Calculated results with some random noise added

We ran approximate r2SCAN on interstitial Mo, q = 0 in SiC (F-43m) (3C) and found that its activation energy for migration (in all three dimensions) is 2.57 eV.
We ran approximate HSE06 on Ti replacing a Hf atom beside Lu on the Hf site in monoclinic HfO2 and found that its 0/-1 charge-state transition energy above the VBM is 0.04 eV.
We ran approximate HSE06 on the C-on-N substitution in the first coordination shell of Mg occupying one Ga site in wurtzite GaN (P63mc) (remark: the host may rearrange around C_N(+3)) and found that its binding energy (positive if they attract) (C_N(+3) + Mg_Ga(-1) → C_N–Mg_Ga(+2)) is 1.93 eV.